Values estimated by a neural network for real and hypothetical materials (not simulated directly):

[ML-r²SCAN+rVV10] Hg3Sn4Ga2 (P-1): resistivity times mean free path along best axis = 11.7 ×10⁻¹⁶ Ω m²
[ML-r²SCAN] Ag4ScGe3 (I4/mcm): resistivity times mean free path along best axis = 17.4 ×10⁻¹⁶ Ω m²
[ML-r²SCAN] Au3MgSe (C2/m): resistivity times mean free path along best axis = 18.2 ×10⁻¹⁶ Ω m²
[ML-r²SCAN] Ga35Fe3Ni28Pd12 (P4_2/mnm): resistivity times mean free path along best axis = 12.2 ×10⁻¹⁶ Ω m²
[ML-r²SCAN] Ba3Pt4Ga4 (P-1): resistivity times mean free path along best axis = 23.9 ×10⁻¹⁶ Ω m²
[ML-r²SCAN] Y2Au2Al (C2/m): resistivity times mean free path along best axis = 13.6 ×10⁻¹⁶ Ω m²
[ML-r²SCAN] Ca3Au4Ge4 (I4/mcm): resistivity times mean free path along best axis = 16.7 ×10⁻¹⁶ Ω m²
[ML-r²SCAN] La2Pt4AgSn3 (P-4m2): resistivity times mean free path along best axis = 13.1 ×10⁻¹⁶ Ω m²
[ML-r²SCAN] NiCu2Sn4 (C2/m): resistivity times mean free path along best axis = 9.7 ×10⁻¹⁶ Ω m²
[ML-r²SCAN] V9C38 (P-3): resistivity times mean free path along best axis = 23.5 ×10⁻¹⁶ Ω m²
[ML-r²SCAN] Ba5Al4Cu2Au5 (Cmcm): resistivity times mean free path along best axis = 25.5 ×10⁻¹⁶ Ω m²
[ML-r²SCAN] Y3Al (Cmcm): resistivity times mean free path along best axis = 24.3 ×10⁻¹⁶ Ω m²
[ML-r²SCAN] TiV7Si32Rh24 (R3): resistivity times mean free path along best axis = 38.7 ×10⁻¹⁶ Ω m²
[ML-r²SCAN] HoHf6Cu2Si4 (Pmm2): resistivity times mean free path along best axis = 11.4 ×10⁻¹⁶ Ω m²
[ML-r²SCAN] CaCu2Al2 (P4/nmm): resistivity times mean free path along best axis = 9.0 ×10⁻¹⁶ Ω m²
[ML-r²SCAN] Zr2TaInO (P4/mmm): resistivity times mean free path along best axis = 12.8 ×10⁻¹⁶ Ω m²
[ML-r²SCAN] BaZn3PtSe (R3m): resistivity times mean free path along best axis = 19.9 ×10⁻¹⁶ Ω m²
[ML-r²SCAN] W2Co3Ru3 (P-6m2): resistivity times mean free path along best axis = 11.0 ×10⁻¹⁶ Ω m²
[ML-r²SCAN] HfAg3 (R-3m): resistivity times mean free path along best axis = 11.7 ×10⁻¹⁶ Ω m²
[ML-r²SCAN+rVV10] Hf4Sc4Ti3Te10As2 (P-1): resistivity times mean free path along best axis = 41.7 ×10⁻¹⁶ Ω m²
[ML-r²SCAN] LaNiGa (I4_1md): resistivity times mean free path along best axis = 21.9 ×10⁻¹⁶ Ω m²
[ML-r²SCAN+rVV10] Zr3Pa3Tl2Sb8 (Cmmm): resistivity times mean free path along best axis = 20.3 ×10⁻¹⁶ Ω m²
[ML-r²SCAN] MnAl3Ge (I4/mmm): resistivity times mean free path along best axis = 19.0 ×10⁻¹⁶ Ω m²
[ML-r²SCAN] Y2Au3 (Immm): resistivity times mean free path along best axis = 11.8 ×10⁻¹⁶ Ω m²
[ML-r²SCAN] Au14AgP (P4/mmm): resistivity times mean free path along best axis = 13.2 ×10⁻¹⁶ Ω m²
[ML-r²SCAN+rVV10] Ca4NP (P2/m): resistivity times mean free path along best axis = 26.3 ×10⁻¹⁶ Ω m²
[ML-r²SCAN] ScGa3Cu3Rh (Cm): resistivity times mean free path along best axis = 10.6 ×10⁻¹⁶ Ω m²
[ML-r²SCAN] Pt12CuSn3 (P4/mbm): resistivity times mean free path along best axis = 14.8 ×10⁻¹⁶ Ω m²
[ML-r²SCAN] LaTaRh2Sb2 (P-3m1): resistivity times mean free path along best axis = 27.1 ×10⁻¹⁶ Ω m²
[ML-r²SCAN] La4Rh (Cc): resistivity times mean free path along best axis = 35.1 ×10⁻¹⁶ Ω m²
[ML-r²SCAN] LaNiAg (P6_3/mmc): resistivity times mean free path along best axis = 13.4 ×10⁻¹⁶ Ω m²
[ML-r²SCAN] Cu27Pb2Sn24Sb4 (R-3m): resistivity times mean free path along best axis = 13.4 ×10⁻¹⁶ Ω m²